Machine-learning estimates, not calculations

A complex of substitutional yttrium on the gallium sublattice and yttrium at a gallium site in beta-Ga2O3 (C2/m) was studied in ML-estimated HSE06, where its binding energy (positive if they attract) (between neutral defects) equals -0.02 eV.
The Cd_In-Na_In pair in bixbyite In2O3 was studied in ML-HSE06, where its binding energy evaluated at the conduction band's bottom equals -0.78 eV.
Within surrogate HSE06, one Li atom in place of a host Al atom next to interstitial Ni in alpha-Al2O3 (R-3c) (remark: shallow levels aren't counted) is found to have a transition level above valence band (+1/0) of 1.71 eV.
S on the Si sublattice immediately neighbouring the O-on-C substitution in 4H-SiC was studied in estimated HSE06, where its binding energy (positive if they attract) (between neutral defects) equals 2.4 eV.